Surrogate-model predictions

ML-r2SCAN+rVV10 run on P21/m Ir4Si5(001) on P4mm BaTiO3(100) (remark: this method failed a lab check: work of separation) finished: work of separation (WoS) = 2.1 J/m2
ML-r2SCAN+rVV10 run on tungsten(110) [Im3̄m]/dititanium oxide (101̄0) [P3̄m1] interface finished: work of separation (WoS) = 5.3 J/m2